## N8H24CuGeSi2 [P-1]
ML-r2SCAN with spin–orbit coupling results
valence spin splitting: 0.00 meV

## Si17H16O4Se2 [C2/c]
ML-r2SCAN with spin–orbit coupling results
valence spin splitting: 0.00 meV

## kesterite Ag<sub>2</sub>GeSe<sub>4</sub>Zn
ML-r2SCAN with spin–orbit coupling results
valence spin splitting: 26.11 meV

## HfLi<sub>2</sub>S<sub>3</sub> [Cmce]
ML-r2SCAN with spin–orbit coupling results
valence spin splitting: 0.00 meV

## AgO<sub>8</sub>RhW<sub>2</sub> [I-4]
ML-r2SCAN with spin–orbit coupling results
valence spin splitting: 64.03 meV

## Br<sub>4</sub>F<sub>2</sub>HfRb<sub>2</sub> [C2/m]
ML-r2SCAN with spin–orbit coupling results
valence spin splitting: 0.00 meV

## CN<sub>5</sub>OTl [P2<sub>1</sub>/c]
ML-r2SCAN with spin–orbit coupling results
valence spin splitting: 0.00 meV

## Rb10Tl5V5Se12O8 [C2/c]
ML-r2SCAN with spin–orbit coupling results
valence spin splitting: 0.00 meV

## C<sub>18</sub>H<sub>34</sub>MgI<sub>4</sub>O<sub>14</sub> [P-1]
ML-r2SCAN with spin–orbit coupling results
valence spin splitting: 0.00 meV

## RbLa2TaSi2O10 [R-3]
ML-r2SCAN with spin–orbit coupling results
valence spin splitting: 0.00 meV

## NO<sub>4</sub>STlZn [P1]
ML-r2SCAN with spin–orbit coupling results
valence spin splitting: 5.87 meV

## SiH3CsN2O [P212121]
ML-r2SCAN with spin–orbit coupling results
valence spin splitting: 0.98 meV

## Na<sub>2</sub>O<sub>24</sub>RbRhSc<sub>2</sub>W<sub>6</sub> [P1]
ML-r2SCAN with spin–orbit coupling results
valence spin splitting: 4.04 meV

## Ca2TaN3 [Cmcm]
ML-r2SCAN with spin–orbit coupling results
valence spin splitting: 0.00 meV

## BiO<sub>6</sub>Sr<sub>2</sub>Ta [P2<sub>1</sub>/c]
ML-r2SCAN with spin–orbit coupling results
valence spin splitting: 0.00 meV

## C<sub>11</sub>H<sub>19</sub>ClCo<sub>2</sub>Re [P-1]
ML-r2SCAN with spin–orbit coupling results
valence spin splitting: 0.00 meV